Estimated by a model fitted to DFT

We ran estimated r2SCAN+rVV10 on hexagonal BN(0001) with a hexagonal Pm(0001) overlayer (remark: this method failed a lab check: work of separation) and found that its interface separation energy is 0.38 J m⁻².
When trigonal CaMg2Sb2(10-11) with a hexagonal BeO(11-20) overlayer is calculated with estimated r2SCAN+rVV10, the interface separation energy is 0.38 J m⁻².